Estimated by a model fitted to DFT

Task: estimate the surrogate HSE06 hybrid DFT result for Cl on C's site next to P on Si's site in 3C-SiC (space group F-43m).
Answer: E_bind (positive = bound) for Cl_C[+] + P_Si[+] + 2 e⁻ → (Cl_C-P_Si)[0] 0.87 eV

Task: estimate the estimated HSE06 hybrid DFT result for a missing zirconium atom adjacent to beryllium incorporated on the zirconium sublattice (VZr–BeZr) in ordered Hf0.5Zr0.5O2 (space group Pc) (atomically ordered alloy) (remark: shallow levels aren't counted).
Answer: acceptor level (-/0) above Ev 1.47 eV

Q: What does ML-HSE06 hybrid DFT give for a substitutional zinc dopant adjacent to a substitutional boron dopant (ZnGe–BGe) in germanium (Ge)?
A: The E_bind (positive = bound) for B_Ge[-] + Zn_Ge[2-] → (B_Ge-Zn_Ge)[3-] is -0.6 eV.

Q: What does ML-estimated HSE06 hybrid DFT give for an interstitial nickel atom adjacent to aluminum incorporated on the boron sublattice (Ni_i–Al_B) in boron nitride (BN) (space group F-43m)?
A: The E_bind (positive = bound) for Al_B[0] + Ni_i[2+] → (Al_B-Ni_i)[2+] is 0.14 eV.

Task: estimate the surrogate HSE06 hybrid DFT result for zirconium incorporated on the zinc sublattice adjacent to arsenic incorporated on the sulfur sublattice (ZrZn–AsS) in zincblende zinc sulfide (remark: shallow levels aren't counted).
Answer: donor level (0/+) above Ev 2.8 eV

Q: What does surrogate HSE06 hybrid DFT give for an interstitial copper atom adjacent to iron incorporated on the hafnium sublattice (Cu_i–Fe_Hf) in monoclinic hafnium oxide (space group P21/c)?
A: The E_bind (positive = bound) for Fermi level at the conduction band minimum is 0.23 eV.

Task: estimate the estimated HSE06 hybrid DFT result for an interstitial manganese atom adjacent to a substitutional aluminum dopant (Mn_i–Al_C) in diamond (carbon) (remark: shallow levels aren't counted).
Answer: acceptor level (-/0) above Ev 4.99 eV

Task: estimate the ML-predicted HSE06 hybrid DFT result for tungsten incorporated on the gallium sublattice adjacent to rhenium incorporated on the gallium sublattice (WGa–ReGa) in gallium nitride (GaN) (remark: shallow levels aren't counted).
Answer: transition level (3+/4+) above Ev 0.53 eV